Estimated by a model fitted to DFT

Within surrogate HSE06, P on O's site next to a vacancy of Hf in polar orthorhombic HfO2 (remark: shallow levels aren't counted) is found to have a location of ε(-1/-3) above the valence band edge of 3.48 eV.